Approximate values from a learned model for known or invented materials (not calculations)

When Ia-3d Gd3Ga5O12(110) on R-3m Cs2O(0001) is calculated with ML-r2SCAN+rVV10 with HSE06 band edges (remark: 4f levels left out), the valence band offset Ev(Gd3Ga5O12) − Ev(Cs2O) is -2.87 eV.
When the (100) face of CuAlHfSe4 (copper aluminum hafnium selenide) [I-4] is calculated with ML-r2SCAN+rVV10, the ionization potential is 5.94 eV.